Machine-learning estimates, not calculations

Task: estimate the estimated r2SCAN result for Au migration by the vacancy mechanism in TaN (P-6m2) (WC-type, on N's site, paired with a vacancy of N).
Answer: migration barrier 4.83 eV